Estimates, from a fitted model

Table. ML-estimated band gap [eV].
Rb4MgI6 4.88
V₀.₀₂₆₈Ir₀.₆₄₃₂Se₂ 0.71
Al(IO3)3 4.26
Ge₀.₉₁Fe₀.₀₉Te 0.60
SnNaPS₄ 2.52
AlInO₃ 4.30
VP₀.₈As₀.₂O₅ 2.42
ordered MnIn₃Bi₃Se₆.₅S₄.₅ 1.09
Si₀.₅Ti₀.₅O₂ 4.21
K₃Sb₂Ag₃ 1.27
thallium manganese trichloride 4.44
In₃NdTe₆ 0.65
NiGeS 0.47
In₀.₂₃Bi₁.₇₇O₃ 2.95
ZnH₆SO₇ 6.64
MoW₀.₉₄Si₀.₀₆Se₄ 1.58
Al₀.₈Fe₀.₂PO₄ 4.03
S0.8As0.2 2.33
ordered Sr₀.₇₅Ca₂.₂₅As₀.₅P₁.₅ 1.91
BaAsO₂Br 3.89
MnCa₂Si₂O₇ 4.98
PrNaSe₂ 2.76
NdYbO₃ (space group Pnma) 3.94
ordered CdSiSe₂.₇₅S₀.₂₅ 2.40